Estimates, from a fitted model

Columns: ML-estimated resistivity [μΩ·cm]; ML-estimated Debye θ [kelvin]; ML-estimated atomic volume [Å³]; ML-estimated melting temperature [kelvins]
LaCr₂As₂ is 147 286 19.2 1714
ScAuIn is 46.2 247 20 1413
Mo₀.₉₁Ta₀.₀₉ is 7.5 431 15.7 2758
SmZr₂Si₂ is 54 382 21 2223
Zr4Cu2O is 154 281 16.6 1668
TiFeSiRh is 90 501 12.6 1950
CHf₁.₉InPt₀.₁ (P6₃/mmc, hexagonal) is 28.1 357 17.1 2454
Ta0.58Ti0.42B2 is 12.1 799 8.7 3246
Ta₀.₉₅Nb₀.₀₅C₀.₉₉₄ is 30.3 599 11.0 4001
Pd₂.₂Au₁.₈ is 8.0 220 15.7 1455
FeBiPO is 291 222 18.1 1097
ScNi6Si6 is 53 557 12.4 1567
ZrCuAs is 154 359 16.2 1754
Sr₃Pt₄Sn₁₃ is 52 201 25 1092
NbGeAs is 313 423 16.8 1739
CeMg₂Ge₂ (I4/mmm, tetragonal) is 107 314 22 1499
LuNi₄Te is 100 277 14.8 1602
CrGe₀.₀₂P₁.₉₈ is 80 729 12.9 1535
ScTi₄Ga₈ (I4/mmm, tetragonal) is 42.4 426 16.2 1532
HoTa₂Ni₂C is 82 302 14.6 2025
Tm₂BiO₂ is 49.2 209 19.3 1821
Hg3NiP is 67 148 19.7 716
Nd₁₁Fe₄In₉ is 166 210 26 1228
CsNi2Se0.5S1.5 is 184 184 22 1246
Cu₃PbN is 92 224 14.4 1025
BaNi₂N₂ is 78 331 15.5 1568
Fe2Si7 is 85 660 13.5 1358
MgAuGe is 17.5 248 18.7 1067
CaMgIn is 28.1 265 27 1022
Hf₂NSe is 46.4 362 15.4 2673
ZrTi₂ is 62 305 19.6 1720
Eu₂Ga₃Se is 135 241 24 1399